# Predictions of a model fitted to DFT for real and hypothetical materials (not calculations)

At the ML-DFT-HSE06 level, the Ba4AlTaO8 (101) surface (Cmmm) (from the bulk band edges) shows an IP of 4.53 eV.
According to ML-DFT-HSE06, the (111) surface of Ba4Ga2FeH12Os2 (Fm-3m) (from the bulk band edges) has an IP of 3.20 eV.
At the ML-DFT-HSE06 level, the (100) surface of HfAs2O7 (Pa-3) (from the bulk band edges) shows an IP of 10.64 eV.
According to ML-r²SCAN+rVV10, the (110) surface of NaSbS2 (C2/c) (from the bulk band edges) has an IP of 4.11 eV.
According to ML-DFT-r2SCAN, the (11-20) surface of Mg3GeN3 (R-3) (from the bulk band edges) has an IP of 3.80 eV.
According to ML-DFT-r2SCAN, the La2SiO5 (20-1) surface (C2/c) (from the bulk band edges) has an IP of 6.14 eV.
At the ML-r²SCAN+rVV10 level, the BaAg2SnSe4 (001) surface (I222) (from the bulk band edges) shows an IP of 4.61 eV.
At the ML-DFT-HSE06 level, the (010) surface of Co2IF3 (Cmcm) (from the bulk band edges) shows an IP of 6.89 eV.
According to ML-DFT-r2SCAN, the (11-20) surface of Ti7V16SiO56 (R-3) (from the bulk band edges) has an IP of 9.17 eV.
According to ML-r²SCAN+rVV10, the In2O5 (101) surface (I4/m) (from the bulk band edges) has an IP of 6.57 eV.
At the ML-DFT-r2SCAN level, the Ca2P2O7 (001) surface (C2/m) (from the bulk band edges) shows an IP of 7.95 eV.
At the ML-DFT-HSE06 level, the Ti2Sb2S7 (010) surface (Imm2) (from the bulk band edges) shows an IP of 6.22 eV.
At the ML-DFT-r2SCAN level, the Rb2TiF6 (101) surface (Pnnm) (from the bulk band edges) shows an IP of 8.34 eV.
According to ML-DFT-HSE06, the (001) surface of CrAg2As2PF15 (C2/c) (from the bulk band edges) has an IP of 7.48 eV.
According to ML-DFT-r2SCAN, the LiAgSc2O4 (0001) surface (P-3m1) (from the bulk band edges) has an IP of 3.70 eV.
According to ML-DFT-r2SCAN, the Zr2N2Se (0001) surface (P-3m1) (from the bulk band edges) has an IP of 6.13 eV.
At the ML-DFT-r2SCAN level, the NaSrLiSnO4 (001) surface (I-42m) (from the bulk band edges) shows an IP of 4.71 eV.
At the ML-DFT-HSE06 level, the NaSrSb (001) surface (Pnma) (from the bulk band edges) shows an IP of 2.89 eV.
At the ML-r²SCAN+rVV10 level, the (110) surface of Mg2CdTeSe2 (Cmc21) (from the bulk band edges) shows an IP of 6.26 eV.
According to ML-r²SCAN+U, the Ce2AlNi2B3O12 (0001) surface (R-3) (from the bulk band edges) has an IP of 6.43 eV.
According to ML-DFT-HSE06, the (100) surface of K2LaSb3O10 (Pnn2) (from the bulk band edges) has an IP of 6.61 eV.
According to ML-DFT-HSE06, the (100) surface of Ba3Be5Al2O11 (F-43m) (from the bulk band edges) has an IP of 5.21 eV.
According to ML-DFT-HSE06, the SrCa2V2O8 (0001) surface (R-3) (from the bulk band edges) has an IP of 6.17 eV.
According to ML-DFT-r2SCAN, the Sc2WO6 (001) surface (P212121) (from the bulk band edges) has an IP of 7.96 eV.
According to ML-r²SCAN+U, the (01-1) face of švenekite (CaH4As2O8) (from the bulk band edges) has an IP of 8.00 eV.
According to ML-DFT-HSE06, the RaCrO4 (001) surface (P21/c) (from the bulk band edges) has an IP of 8.03 eV.
At the ML-DFT-HSE06 level, the BaSiO3 (100) surface (Pnma) (from the bulk band edges) shows an IP of 7.29 eV.
According to ML-DFT-r2SCAN, the Na3AlS3 (001) surface (P21/c) (from the bulk band edges) has an IP of 5.14 eV.
At the ML-DFT-HSE06 level, the (001) surface of C9H12N2O2S (P21) (from the bulk band edges) shows an IP of 6.07 eV.
At the ML-DFT-HSE06 level, the Cu2S2O5Br2 (110) surface (P-4) (from the bulk band edges) shows an IP of 7.50 eV.
At the ML-r²SCAN+rVV10 level, the BiYS3 (10-1) surface (P21/m) (from the bulk band edges) shows an IP of 5.89 eV.
According to ML-DFT-r2SCAN, the K2TaF7 (11-1) surface (C2/c) (from the bulk band edges) has an IP of 8.63 eV.